# A fitted model's guesses

With ML-DFT (r2SCAN), we obtain for strontium palladium arsenide (SrPd₄As₂) (P4₂/mnm) a plasma energy of 3.61 eV.

Calculations on intermetallic Mg₆Zr₄Ti₆In₉ (P4/m) with ML-DFT (r2SCAN) yield a plasma energy of 1.81 eV.

With ML-DFT (r2SCAN), we obtain for intermetallic Sc₆GaLa₂ (I23) a plasma energy of 1.37 eV.

Calculations on strontium zinc arsenide (Sr₈Zn₂As) (C2/m) with ML-DFT (r2SCAN) yield a plasma energy of 1.70 eV.

Calculations on Hf₈C₅N₃ (R-3m) with ML-DFT (r2SCAN) yield a plasma energy of 6.05 eV.

Calculations on intermetallic Sc₂MgAu₂ (Immm) with ML-DFT (r2SCAN) yield a plasma energy of 4.15 eV.

With ML-DFT (r2SCAN), we obtain for Ti2Zn3Al3 (P4mm) a plasma energy of 4.06 eV.

Calculations on La4SnS2Te (I-4m2) with ML-r2SCAN+rVV10 yield a plasma energy of 2.98 eV.

Calculations on intermetallic La₃RuAl (P-1) with ML-DFT (r2SCAN) yield a plasma energy of 2.08 eV.

Calculations on Y3Sc5Ni8 (Pm-3m) with ML-DFT (r2SCAN) yield a plasma energy of 5.39 eV.

With ML-DFT (r2SCAN), we obtain for intermetallic Y₆IrCu₂ (Immm) a plasma energy of 1.70 eV.

With ML-DFT (r2SCAN), we obtain for intermetallic Ca₈RhPd₂ (Cm) a plasma energy of 2.45 eV.

With ML-DFT (r2SCAN), we obtain for Ca₂GeSb (P-4c2) a plasma energy of 3.05 eV.

Calculations on intermetallic Al₈Pd₂PtW (P1) with ML-DFT (r2SCAN) yield a plasma energy of 3.49 eV.

With ML-r2SCAN+rVV10, we obtain for YP₂Au₅F₆ (P6₃mc) a plasma energy of 2.39 eV.

Calculations on Fe14NiAl (Cmmm) with ML-DFT (r2SCAN) yield a plasma energy of 5.04 eV.

With ML-DFT (r2SCAN), we obtain for Ca2Rh2Sn3 (C2/m) a plasma energy of 3.97 eV.

With ML-DFT (r2SCAN), we obtain for Nb₅NiPRuSe₉ (I4/mmm) a plasma energy of 1.89 eV.

With ML-r2SCAN, from the Fermi surface, we obtain for intermetallic Nd₃Mn₈V₂₄Pd₄ (P3m1) an average Drude plasma frequency of 1.59 eV.

Calculations on RuRh2Zn (P4/mmm) with ML-DFT (r2SCAN) yield a plasma energy of 5.98 eV.

Calculations on intermetallic VNiIn₂ (P4/mmm) with ML-DFT (r2SCAN) yield a plasma energy of 2.76 eV.

Calculations on Nb4Ta3Al (P63/mmc) with ML-DFT (r2SCAN) yield a plasma energy of 3.67 eV.

Calculations on Y3TmGa4Sn4Au12 (P-6m2) with ML-DFT (r2SCAN) yield a plasma energy of 3.93 eV.

Calculations on Tb2Nb12Al3Zn2W (P-3m1) with ML-DFT (r2SCAN) yield a plasma energy of 3.03 eV.